Estimates only: a machine-learned model predicted what each named method would give, and no value below is a calculation or measurement. Some random noise has been added.

In this work, the binding energy (positive if they attract) (between neutral defects) for the Zr–Ni complex (Zrᵢ–Ni_Si) in diamond cubic silicon (#227) at the ML-predicted HSE level is about 2.46 eV.
We report the ML-predicted r²SCAN segregation energy per atom (most stable interface position minus a position inside the semiconductor) for interstitial titanium placed at the a-Tb2O3-on-Si(001) interface (remark: an idealized interface; a learned potential made the glass) as -3.7 eV.
The bulk-to-interface segregation energy obtained with ML-predicted r²SCAN for zinc at an interstitial site at an interface site in the TaMoN/SiGe(110) stack (remark: an idealized interface) is about -2.4 eV.
The entry for Pd(001)/rhombohedral oxyfluoride-type YOF(0001) with hydrogen at 12.9 atoms per nm² between film and substrate (remark: not checked against measurements) records the ML-predicted r²SCAN work of separation (relaxed, with the impurity staying on whichever surface gives the lower energy) as about 0.50 J m⁻².
We consider a single scandium interstitial at the interface of SiGe(110) with an overlayer of Zr2Si (remark: an idealized interface), for which the ML-predicted r²SCAN interface segregation energy (lowest-energy interface site minus semiconductor bulk site) is about -2.2 eV.
The ML-predicted HSE value of the complex binding energy for neutral pair from neutral constituents (energy released on pairing) for a nearest-neighbor Ru_i–V_O pair in sinoite (N2OSi2) is 4.2 eV.
Question: For the Mo_i defect sitting between the Ni2Si (Co2Si type) film and the SiGe(001) surface (remark: an idealized interface), what is the interfacial segregation energy in ML-predicted r²SCAN? Answer: about -2.1 eV.
